Machine-learning estimates for known or invented materials (not simulated directly):

Q: What does ML-r2SCAN give for Ge9O3N10 (#176)?
A: The m_h is 3.2 m_0.

Q: What does ML-r2SCAN give for Zn3MoO6 (#14)?
A: The ε(0) is 47.1.

Task: estimate the ML-r2SCAN result for a (10-11)-oriented surface of ZrMg2 (#194).
Answer: WF 3.76 eV

Task: estimate the ML-r2SCAN result for ScCu4Sn (F-43m).
Answer: modulus of rigidity 48.9 GPa

Task: estimate the ML-r2SCAN result for a dilute solid solution of hafnium in Ge (#141).
Answer: solution energy E_sol (elemental solute reference) 0.25 eV

Q: What does ML-r2SCAN give for KBa3NbO6 (R-3c)?
A: The predicted electronic band gap is 3.66 eV.

Task: estimate the ML-r2SCAN+rVV10 result for amorphous Zn85Ti15 oxide (remark: a learned potential made the glass).
Answer: material density 5.30 g/cm3

Q: What does ML-r2SCAN with HSE06 band edges give for the F vacancy in NdHf2F11 (#72) (Δμ at the growth limit of lowest defect ΔH_f) (remark: further charges may be stable)?
A: The formation energy for E_F in the middle of the band gap is -1.60 eV.

Q: What does ML-HSE06 give for a (10-11)-oriented surface of Mg3B2N4 (#166) (from the bulk band edges)?
A: The IP is 4.73 eV.

Task: estimate the ML-r2SCAN+rVV10 with HSE06 band edges result for titanium monosilicide (001) on rhombohedral copper aluminum oxide (01-12) (remark: this method failed a lab check).
Answer: n-type SBH 1.43 eV

Task: estimate the ML-HSE06 result for the neutral O vacancy in Pb2MgTeO6 (#225) (O-rich growth conditions).
Answer: defect formation energy 2.92 eV

Task: estimate the ML-r2SCAN result for a neutral O vacancy in TlPaO4 (I41/a) (O-rich).
Answer: defect formation energy 1.88 eV

Q: What does ML-r2SCAN+rVV10 give for monolayer PdS2 on Zn(10-10)?
A: The unrelaxed separation energy per unit area is 0.44 J/m2.

Q: What does ML-HSE06+SOC give for Si0.75Ge0.25/Si0.6875Ge0.3125 on Ge(001) (remark: this method failed a lab check)?
A: The barrier height for holes going from Si0.75Ge0.25 to Si0.6875Ge0.3125 is -0.03 eV.

Task: estimate the ML-r2SCAN with HSE06 band edges result for Mg2Er in contact with H-terminated diamond(001) (remark: this method failed a lab check; 4f levels left out).
Answer: n-type SBH 4.56 eV

Q: What does ML-HSE06+SOC give for the Ga0.8125In0.1875Sb/InSb0.0625As0.9375 heterojunction on InAs(110) (remark: this method failed a lab check)?
A: The barrier height for holes going from In0.1875Ga0.8125Sb to InAs0.9375Sb0.0625 is 0.62 eV.